Machine-learning estimates, not calculations

C2/c Li3TaO4(001) on Pm-3m BaSnO3(110) | ML-estimated r2SCAN+rVV10 | work per unit area to separate the interface into two free surfaces: 1.3 J m-2
orthorhombic ScAlO3(100)/rhombohedral MgTiO3(10-14) junction | ML-estimated r2SCAN+rVV10 | work per unit area to separate the interface into two free surfaces: 2.44 J m-2
R-3c Fe2O3(01-12) on Pbcm TlF(100) | ML-estimated r2SCAN+rVV10 | work per unit area to separate the interface into two free surfaces: 0.48 J m-2
tetragonal YSi2(001)/hexagonal AuSn(10-10) junction | ML-estimated r2SCAN+rVV10 | work per unit area to separate the interface into two free surfaces: 1.41 J m-2
tetragonal Ni3P(110)/cubic ZnS(110) junction | ML-estimated r2SCAN+rVV10 (remark: this method failed a lab check: work of separation) | work per unit area to separate the interface into two free surfaces: 0.96 J m-2
cubic ScRh3(111)/cubic Li(111) junction | ML-estimated r2SCAN+rVV10 | work per unit area to separate the interface into two free surfaces: 2.32 J m-2
orthorhombic NbB(001)/cubic CoSi2(110) junction | ML-estimated r2SCAN+rVV10 | work per unit area to separate the interface into two free surfaces: 3.8 J m-2
Fm-3m LiCl(100) on Pm-3m TlBr(110) | ML-estimated r2SCAN+rVV10 | work per unit area to separate the interface into two free surfaces: 0.26 J m-2
LiF(110) with an Ag(001) overlayer | ML-estimated r2SCAN+rVV10 (remark: this method failed a lab check: a work of adhesion's change between two substrates) | reversible work per unit area to separate the interface into two free surfaces: 0.47 J m-2
hexagonal BeO(10-10)/cubic KCl(110) junction | ML-estimated r2SCAN+rVV10 | work per unit area to separate the interface into two free surfaces: 0.47 J m-2
tetragonal CuAl2(211)/rhombohedral Bi(01-12) junction | ML-estimated r2SCAN+rVV10 | work per unit area to separate the interface into two free surfaces: 1.13 J m-2
orthorhombic BaTiO3(100)/orthorhombic Ba3P4(110) junction | ML-estimated r2SCAN+rVV10 | work per unit area to separate the interface into two free surfaces: 1.02 J m-2
tetragonal VNi3(101)/orthorhombic YGe(111) junction | ML-estimated r2SCAN+rVV10 | work per unit area to separate the interface into two free surfaces: 3.38 J m-2
Cmcm YGe3(010) on P63/mmc Co(10-10) | ML-estimated r2SCAN+rVV10 | work per unit area to separate the interface into two free surfaces: 3.82 J m-2
Fd-3m ZrW2(110) on Fd-3m Ca2Ta2O7(110) | ML-estimated r2SCAN+rVV10 (remark: this method failed a lab check: work of separation) | work per unit area to separate the interface into two free surfaces: 1.84 J m-2
cubic SiGe(110)/rhombohedral LaAlO3(10-14) junction | ML-estimated r2SCAN+rVV10 | work per unit area to separate the interface into two free surfaces: 2.24 J m-2
cubic PdCu3(110)/cubic ZrO2(110) junction | ML-estimated r2SCAN+rVV10 (remark: this method failed a lab check: work of separation) | work per unit area to separate the interface into two free surfaces: 1.89 J m-2
cubic Au(110)/trigonal CdAs2O6(10-10) junction | ML-estimated r2SCAN+rVV10 (remark: this method failed a lab check: work of separation) | work per unit area to separate the interface into two free surfaces: 0.89 J m-2
HfSi2(101) with a Pd(111) overlayer | ML-estimated r2SCAN+rVV10 (remark: this method has passed no lab check, and failed one on pairs that react) | reversible work per unit area to separate the interface into two free surfaces: 4.18 J m-2
BeAl2O4(100) with a Ca(001) overlayer | ML-estimated r2SCAN+rVV10 (remark: this method failed a lab check: a work of adhesion's change between two substrates) | reversible work per unit area to separate the interface into two free surfaces: 1.81 J m-2
Ta2C(01−11) with a Pd(111) overlayer | ML-estimated r2SCAN+rVV10 (remark: this method has passed no lab check, and failed one on pairs that react) | reversible work per unit area to separate the interface into two free surfaces: 4.31 J m-2
cubic TiRu(100)/hexagonal Co(0001) junction | ML-estimated r2SCAN+rVV10 | work per unit area to separate the interface into two free surfaces: 4.66 J m-2
V2C(110) with a Ce(111) overlayer | ML-estimated r2SCAN+rVV10 (remark: this method has passed no lab check, and failed one on pairs that react) | reversible work per unit area to separate the interface into two free surfaces: 3.31 J m-2
Pm-3n Mo3Ge(100) on P-3m1 La2O2S(0001) | ML-estimated r2SCAN+rVV10 (remark: this method failed a lab check: work of separation) | work per unit area to separate the interface into two free surfaces: 1.45 J m-2